crystal & space group & theory & result \\
\hline
Pm-3m HfIr3(100) on Pnma Ru2Si(100), fit 2 & - & ML-r2SCAN+rVV10 & shortest interatomic distance across the interface 2.43 Å \\
Fr$_{3}$TeF$_{8}$ & #121 & ML-r2SCAN shifted to the HSE06 gap & direct-transition absorption coefficient α(589 nm) 0.0 per μm \\
RbSb & #14 & ML-r2SCAN+rVV10 and r2SCAN & electron polaron binding energy 11 meV \\
YRu2As2 & I4/mmm & ML-DFT-r2SCAN & largest frequency gap in the phonon band structure 10 1/cm \\
TiMo$_{3}$C$_{4}$ & #221 & ML-DFT-r2SCAN & E$_{coh}$ per atom 6.72 eV atom⁻¹ \\
Sb$_{2}$Te$_{2}$S & #160 & ML-r2SCAN+rVV10 and r2SCAN & sum of IR intensities 6287 km/mol \\
H$_{2}$SeO$_{4}$ & #19 & ML-PBEsol+U & wavenumber ν̃ of the most intense IR line 3009 1/cm \\
Mn$_{2}$Ni$_{9}$Ga & #123 & ML-DFT-r2SCAN & average volume per atom 11.2 Å3/atom \\
Zn$_{4}$SiSnAs$_{8}$Os$_{2}$ & #1 & ML-r2SCAN with spin–orbit coupling & conduction-band spin splitting 3.5 meV \\
Zn$_{2}$MgF$_{6}$ & #12 & ML-r2SCAN+U & transverse sound velocity 2.77 km/s \\
YCu$_{2}$Pd$_{5}$ & #71 & ML-DFT-r2SCAN & imaginary part of the interband dielectric function at 1.25 eV 31.0 \\
V$_{15}$Sn$_{4}$Pd$_{3}$Pt$_{8}$ & #123 & ML-DFT-r2SCAN & max. plasma freq. 3.10 eV \\